ML-HSE06 hybrid DFT predicts that CaMgFe4O8 (P-31m) has a formation energy from the elements of -2.08 eV atom⁻¹.